Estimates from a network trained on simulations for real and hypothetical materials

## TiSc3Na3Te8 in R-3m
ML-r²SCAN results
c-axis hole mass m_h,c: 4 m_e